The numbers that follow are not calculations or measurements: all are machine-learned estimates of what the specified method would give. Some random noise has been added.

Property: work of separation (relaxed, with the impurity staying on whichever surface gives the lower energy); system: N-ended Ta₂N (1̄21̄1) (ε-Fe2N structure) coated with NiAl (110), with N at 6.9 atoms per nm² at the boundary (remark: this method has passed no lab check, and failed one on pairs that react); ML-estimated r2SCAN+rVV10 value: 2.5 J/m2.
Checked the ML-estimated r2SCAN relaxed adhesion energy (work per area to split the interface, minimized over which surface keeps the impurity) for the In (101)/ZrO₂ (001) (tetragonal zirconia structure) boundary decorated with 6.8e14 Ti atoms per square centimetre (remark: not checked against measurements) and got 1.6 J/m2.
With the ML-estimated r2SCAN+rVV10 functional, the relaxed work of separation for WB (112) (α-MoB structure) covered first with a sheet density of 2.6e14 Zr atoms per cm² and then with NiAl (110) (remark: this method has passed no lab check, and failed one on pairs that react) works out to 2.4 J/m2.
Note that the ML-estimated r2SCAN work of adhesion (energy per area to part the interface into relaxed surfaces, leaving the impurity where the energy is lower) for the Sn (100)/SrO (110) (rock salt structure) stack with Zr at a dose of 8.9e14 cm^-2 between the layers (remark: not checked against measurements) is 1.6 J/m2.
With ML-estimated r2SCAN, the relaxed work of adhesion for the Ta (110)/HfO₂ (101) (tetragonal zirconia structure) boundary decorated with 5.9 H atoms per square nanometre (remark: not checked against measurements) is 0.9 J/m2.
ML-estimated r2SCAN+rVV10 work of separation (relaxed, with the impurity staying on whichever surface gives the lower energy) for NbC (110) (rock salt structure) covered first with F at 12.9 atoms per nm² and then with W (110) (remark: this method has passed no lab check, and failed one on pairs that react): 1.66 J/m2.
Our ML-estimated r2SCAN+rVV10 estimate of the relaxed work of separation (cost per unit area of detaching the film, with the impurity on the more favourable face) for Sr (001) on Ti-ended TiB₂ (0001) (aluminium diboride structure) with N at an areal density of 6.3 nm^-2 trapped beneath the film (remark: this method has passed no lab check, and failed one on pairs that react) is 1.8 J/m2.
In ML-estimated r2SCAN+rVV10, the relaxed separation work (lower of the values for leaving the impurity on the film or on the substrate) associated with an interface holding 6.1e14 O atoms per square centimetre between Al (111) and MoSi₂ (001) (molybdenum disilicide structure) (remark: this method has passed no lab check, and failed one on pairs that react) is 1.8 J/m2.
Checked the ML-estimated r2SCAN relaxed interfacial work of separation for Ir (111) on OsO₂ (110) (rutile structure) with B at a dose of 6.6e14 cm^-2 trapped beneath the film (remark: not checked against measurements) and got about 2.85 J/m2.
The film-substrate work of separation (including relaxation, with the impurity remaining on the surface where it is more stable) for an interface holding C at a dose of 8.4e14 cm^-2 between Al (111) and Ti-ended Ti₅Si₃ (0001) (Mn5Si3 structure) (remark: this method has passed no lab check, and failed one on pairs that react), according to ML-estimated r2SCAN+rVV10, is 2.45 J/m2.
The ML-estimated r2SCAN result for the interfacial work of separation (both surfaces relaxed, impurity retained by the one that binds it more strongly) of Ni (001) on TiN (001) (rock salt structure) with 6.2 atoms of Cl per square nanometre trapped beneath the film (remark: not checked against measurements) is 0.5 J/m2.
The relaxed separation energy per unit area that ML-estimated r2SCAN+rVV10 assigns to the Cr (110)/Ni₂Si (100) (Co2Si structure) interface after the addition of S at an areal density of 6.8 nm^-2 (remark: this method has passed no lab check, and failed one on pairs that react) is 1.0 J/m2.
The ML-estimated r2SCAN prediction for the separation energy per unit area (after relaxation, impurity kept on the side that minimizes the energy) of an interface holding a sheet density of 6.5e14 F atoms per cm² between Al (111) and AlN (101̄0) (wurtzite structure) (remark: not checked against measurements) is about 2.2 J/m2.
The ML-estimated r2SCAN data give the work of separation after relaxation for Au (001) on NaF (001) (rock salt structure) with O impurities at 1.4e15 cm⁻² between them (remark: not checked against measurements) as 0.13 J/m2.
Here the work of separation (relaxed, with the impurity staying on whichever surface gives the lower energy) for an overlayer of Sb (0001) on YB₆ (111) (calcium hexaboride structure) with 11.2 atoms of S per square nanometre at the buried interface (remark: not checked against measurements) is given by ML-estimated r2SCAN as about 0.1 J/m2.
